Estimated by a model fitted to DFT

{"formula": "tetragonal Co2B(101) on top of hexagonal WSe2(0001)", "xc": "surrogate r2SCAN+rVV10", "remark": "this method failed a lab check: work of separation", "work of separation (WoS) [J/m^2]": 0.83}